# Output of a DFT surrogate for possibly hypothetical materials

ML-r²SCAN run on GaNi₂W₄ (space group R3̄m) finished: localized surface plasmon resonance quality factor −ε1/ε2 at 633 nm = 0.01
ML-r²SCAN run on CaSr2Pt (space group Cc) finished: second-order elastic constant C13 = 15 GPa
ML-r²SCAN run on Ga₂Sr₂O₅ (space group Ima2) finished: longitudinal speed of sound = 6.17 km/s
ML-r²SCAN+rVV10 run on CdRbKSiAs₄ (space group C2/c) finished: tensile modulus = 37.4 GPa
ML-r²SCAN run on AlCo₃LaN₄ (space group P2/m) finished: magnetic energy difference ΔE = E_other − EFM (lowest-energy other order) = -88 meV per magnetic atom
ML-r²SCAN run on BiLuLi₄O₆ (space group P2/c) finished: predicted min. direct gap = 2.43 eV
ML-r²SCAN run on In₃CuP₂Se₂ (space group Imm2) finished: largest thickness-shear coupling k² = 0.2 %
ML-r²SCAN run on ZnFe₂In (space group P4/mmm) finished: imaginary permittivity ε″ at 633 nm = 18.7
ML-r²SCAN with HSE06's shift run on amorphous 87BaO·8PbO·5SiO₂ (remark: a learned potential made the glass; this method failed a lab check) finished: n (λ = 633 nm) = 2.012
ML-r²SCAN+U run on FeInAs₈O₂₄ (space group P1) finished: magnon band width = 0.70 meV
ML-r²SCAN run on FeTiSc₂C (space group R3m) finished: Poisson's ratio = 0.295
ML-r²SCAN shifted to the HSE06 gap + SOC run on Ag₂TlKTe₂ (space group P3̄m1) finished: index of refraction at 589 nm for light polarized perpendicular to the c-axis = 3.55